A fitted model's guesses for materials that may not exist (not calculations)

tetragonal Pb2ZrTiO6(110) [perovskite (100)] on a tetragonal BaSrTi2O6(100) [perovskite (110)] substrate by ML-r2SCAN+rVV10 (remark: this method failed a lab check) -> W_sep 1.7 J/m2
Os3Zr4 in C2/m by ML-r2SCAN meta-GGA -> plasma frequency ω_p 3.6 eV
monolayer ZrSe2 in contact with Y(0001) by ML-r2SCAN+rVV10 with HSE06 band edges (remark: this method failed a lab check) -> Schottky barrier height for electrons 0.3 eV
PrNdY2I4O4 in P-1 by ML-r2SCAN meta-GGA -> shear elastic modulus 14 GPa
Cu2CdHfS4 in I-4 by ML-r2SCAN+rVV10 (remark: without LO-TO splitting) -> highest phonon wavenumber at q = 0 (without LO–TO splitting) 377 cm-1
Ag2SbNbO6 in C2/m by ML-r2SCAN meta-GGA -> predicted E_gap 1.9 eV
As2Te2S in R-3m, As-site Mn by an ML model of the study of a defect (r2SCAN+rVV10, against HSE06's band edges) (remark: further charges may be stable) -> E_f(defect) at E_F = (E_V + E_C)/2 for the most favorable chemical potentials 0.1 eV
PtCu in P4/mmm, Cu–Pt antisite pair, charge: 0 by ML-r2SCAN meta-GGA -> defect formation energy E_form of a closely spaced antisite pair 0.4 eV
PuPbSe4 in Cc, interstitial H atom by an ML model of the study of a defect (r2SCAN, against HSE06's band edges) (remark: further charges may be stable) -> E_f(defect) at E_F = (E_V + E_C)/2 for the most favorable chemical potentials 1.0 eV
SnTiO4 in I41/a by ML-r2SCAN meta-GGA -> ion-clamped dielectric constant (r²SCAN) 5.3
LaPdSb in F-43m, interstitial H by ML-DD-RSH-CAM (remark: further charges may be stable) -> (0/-1) defect level above the top of the valence band 0.1 eV
Au(001) in contact with TiB(210) by ML-r2SCAN+rVV10 (remark: this method failed a lab check) -> W_sep 3.3 J/m2
ErZn12/Si(001) stack, with Ir segregated at the interface by ML-r2SCAN with HSE06 band edges (remark: this method failed a lab check; 4f levels left out) -> Schottky barrier height for electrons 0.4 eV
Tl4SeBr2 in I4_1/amd by ML-DD-r2SCANH with spin-orbit coupling -> predicted E_gap 1.7 eV
ZrIrAu in P-62m by ML-r2SCAN meta-GGA -> average linear thermal expansion coefficient at room temperature 9 ×10⁻⁶ K⁻¹
Re(0001) in contact with Li2O(111) by ML-r2SCAN+rVV10 (remark: this method failed a lab check) -> W_sep 0.7 J/m2
amorphous hafnium aluminum magnesium zinc oxide (Al/(Hf+Al+Mg+Zn) = 0.28, Mg/(Hf+Al+Mg+Zn) = 0.2, Zn/(Hf+Al+Mg+Zn) = 0.17) by ML-r2SCAN+rVV10 (remark: a learned potential made the glass) -> Young's modulus 135 GPa
MgIn/4H-SiC(000-1) stack by ML-r2SCAN with HSE06 band edges (remark: this method failed a lab check) -> Schottky barrier height for electrons 2.0 eV
ScRh3/ZnS(110) stack by ML-r2SCAN meta-GGA -> interface energy -0.1 J/m2
Sc0.8Ti0.2O1.6/InAlAs2 interface by ML-r2SCAN with hybrid band edges (remark: a learned potential made the glass; this method failed a lab check) -> conduction-edge offset (barrier for electrons) 1.4 eV
AlAs0.1875P0.8125/AlAs on In0.25Ga0.75As(001) by ML-HSE06+SOC (remark: this method failed a lab check) -> band offset VBM(AlAs0.1875P0.8125) − VBM(AlAs) -0.2 eV
ScCu/Si(111) stack by ML-r2SCAN meta-GGA -> interface energy -0.6 J/m2
AgScO2 in R-3m, Ag antisite on the Sc site by ML-DD-RSH-CAM (remark: further charges may be stable) -> (0/-1) defect level above the top of the valence band 1.4 eV
amorphous Si79Al13Ti8 oxide by an ML model of a learned potential -> mass density (ρ) 2.2 g/cm³
Li2Sc2TiS6 in P-31m, at 300 kelvin by ML-r2SCAN meta-GGA -> isotopically pure κ_ph 2.7 W/(m·K)
Cr16BeB15 in Amm2 by ML-r2SCAN meta-GGA -> predicted E_gap 0.0 eV
NaTl3Sc2Mg2Hg2S10 in C222 by ML-r2SCAN meta-GGA -> bulk elastic modulus 40 GPa
NiHfO3 in P-1 by ML-HSEsol -> low-frequency dielectric constant 15
amorphous Si38Zr26B22Zn14 oxide by ML-r2SCAN+rVV10 (remark: a learned potential made the glass) -> formation energy per atom -2.9 eV atom⁻¹
Ra3NbAs3S in Pnma by ML-r2SCAN+rVV10 -> Tr(κ_L)/3 of the isotopically pure material at room temperature (BTE, r2SCAN functional) 1.2 W/(m·K)
CaAs2O6 in Cc, Ca-site Na by ML-r2SCAN with HSE06 band edges (remark: further charges may be stable) -> (0/-1) defect level above the top of the valence band 1.6 eV
orthorhombic PdSi(111) on a cubic Ca3BiN(100) substrate by ML-r2SCAN+rVV10 (remark: this method failed a lab check) -> W_sep 1.9 J/m2